{"formula": "hexagonal SrCuAu₄Mg₂", "sg": "P6̄m2", "xc": "ML-DFT-r2SCAN", "formation energy from the elements [eV/atom]": -0.50}
{"formula": "glassy Sn₁₆.₃Al₁₁.₇Mg₁₀.₉O₆₁.₁", "xc": "ML-r2SCAN with HSE06's shift", "remark": "a learned potential made the glass; this method failed a lab check", "predicted optical band gap (Tauc) [eV]": 3.23}
{"formula": "monolayer HfSe2 on In(101)", "xc": "ML-r2SCAN+rVV10 with HSE06 band edges", "remark": "this method failed a lab check", "n-type Schottky barrier [eV]": 0.18}
{"formula": "TiSn deposited on amorphous Al₂O₃, interfacial oxygen 7 nm⁻²", "xc": "ML-DFT-r2SCAN", "remark": "a learned potential made the glass", "unrelaxed work of adhesion [J m-2]": 2.29}
{"formula": "Ga2SiPbSe6", "sg": "P21/c", "xc": "ML-r2SCAN, averaged at 300 K, over all directions", "avg. m_h* [m₀]": 1.95}
{"formula": "tetragonal Zn₅TeSe₄", "sg": "I4̄", "case": "(120) facet", "xc": "ML-DFT-r2SCAN", "valence band maximum below the vacuum level [eV]": 5.82}
{"formula": "CsTlHfF6", "sg": "P63/m", "case": "at 300 K", "xc": "ML-DFT-r2SCAN", "lattice thermal conductivity κ_l in the absence of isotopic disorder [W m-1 K-1]": 0.55}
{"formula": "Ta3Au on InAs(110)", "xc": "ML-r2SCAN with HSE06 band edges", "remark": "this method failed a lab check", "n-type Schottky barrier [eV]": -0.45}
{"formula": "glassy Si₂₁.₁La₇.₄Na₆.₃Ca₄.₃O₆₀.₉", "xc": "ML-r2SCAN with HSE06's shift", "remark": "a learned potential made the glass; this method failed a lab check", "predicted optical band gap (Tauc) [eV]": 6.44}
{"formula": "glassy germanium-antimony-selenium (32 at.% Ge, 34 at.% Sb and 34 at.% Se)", "xc": "ML-r2SCAN+rVV10", "remark": "a learned potential made the glass", "modulus of elasticity [GPa]": 32.2}
{"formula": "monoclinic LaTh₂Ru₃", "sg": "P2/c", "xc": "ML-DFT-r2SCAN", "predicted bandgap energy [eV]": 0.00}
{"formula": "FePt2Zn", "sg": "I4/mmm", "xc": "ML-DFT-r2SCAN", "remark": "without LO-TO splitting", "highest optical phonon frequency at Γ [cm⁻¹]": 226}
{"formula": "monoclinic SrSn₃Se₄", "sg": "Pm", "xc": "ML-r2SCAN+rVV10", "valence-band hole effective mass [m₀]": 0.297}
{"formula": "CaO(100) (Fm3̄m)/BaF₂(111) (Fm3̄m) junction", "xc": "ML-r2SCAN+rVV10", "remark": "this method failed a lab check", "work of separation (WoS) [J m-2]": 0.52}
{"formula": "rhombohedral CsBa₃TaO₆", "sg": "R3̄c", "xc": "ML-r2SCAN, quasi-harmonic to first order", "direction-averaged linear expansion coefficient α_L(300 K) computed with the r2SCAN functional [ppm/°C]": 13.7}
{"formula": "glassy Si₂₃.₉Al₆.₇Sc₄.₆O₆₄.₈", "xc": "ML-DFT-r2SCAN", "remark": "a learned potential made the glass", "energy of formation per atom [eV/atom]": -3.03}
{"formula": "double-layer Al₅P₂S₄", "xc": "ML-r2SCAN+rVV10", "remark": "this method failed a lab check", "reversible work of separation per unit interface area [J m-2]": 0.270}
{"formula": "Rb2HgO2", "sg": "P43212", "xc": "ML-DFT-r2SCAN", "optical dielectric constant calculated with r2SCAN": 3.11}
{"formula": "monoclinic Mg₅HgS₆", "sg": "C2/c", "case": "(010) facet", "xc": "ML-DFT-r2SCAN", "γ_surf [J m-2]": 0.47}
{"formula": "junction between GaSb and GaAsP (P fraction 0.125) grown on In₀.₁₈₇₅Al₀.₂₅Ga₀.₅₆₂₅As(110)", "xc": "ML-HSE06 + spin-orbit coupling", "remark": "this method failed a lab check", "band offset CBM(second layer) − CBM(first layer) [eV]": -0.16}
{"formula": "monoclinic Tm₁₄Co₇AuS₂₉", "sg": "Cm", "case": "(010) facet", "xc": "ML-DFT-r2SCAN", "γ_surf [J m-2]": 0.80}
{"formula": "amorphous Hf87Mo13 oxide", "xc": "ML-r2SCAN+rVV10", "remark": "a learned potential made the glass", "volumetric mass density [g/cm³]": 8.76}
{"formula": "VTc(110) (Pm3̄m) on Sb₂Te₂Se(0001) (R3̄m)", "xc": "ML-r2SCAN+rVV10 with HSE06 band edges", "remark": "this method failed a lab check", "n-type Schottky barrier [eV]": -0.27}
{"formula": "orthorhombic Y₄GeTe₂Se", "sg": "Imma", "xc": "ML-r2SCAN+rVV10", "plasma frequency [eV]": 3.64}
{"formula": "amorphous Sn69W19Si12 oxide", "xc": "ML-DFT-r2SCAN", "remark": "a learned potential made the glass", "static dielectric constant ε_0": 12.6}
{"formula": "Sr₂Nb₅O₉(001) (P4/mmm) on BaGeF₆(112̄0) (R3̄m)", "xc": "ML-r2SCAN+rVV10 with HSE06 band edges", "remark": "this method failed a lab check", "n-type Schottky barrier [eV]": 0.95}
{"formula": "glassy Ta₂₂.₁B₉O₆₈.₈", "xc": "ML-r2SCAN with HSE06's shift", "remark": "a learned potential made the glass; this method failed a lab check", "predicted optical band gap (Tauc) [eV]": 4.79}
{"formula": "Mg3FeInN4", "sg": "Pna21", "xc": "ML-DFT-HSE06", "clamped-ion dielectric permittivity ε(∞)": 5.78}
{"formula": "Y3PbC", "sg": "Pm-3m", "xc": "ML-r2SCAN+rVV10", "bulk modulus B [GPa]": 85}
{"formula": "HoCu3(OH)6Br3", "sg": "P-3m1", "xc": "ML-DFT-r2SCAN", "effective mass of electrons [m₀]": 15.7}
{"formula": "orthorhombic Al₂GeO₄F₂", "sg": "Pnma", "case": "Mg(Al)", "xc": "ML-r2SCAN with HSE06 band edges", "remark": "further charges may be stable", "acceptor ionization energy (−/0) [eV]": 1.86}
{"formula": "hexagonal Ru", "sg": "P6₃/mmc", "case": "dilute limit of Sb doping", "xc": "ML-DFT-r2SCAN", "E_sol relative to the pure solute element [eV]": 1.01}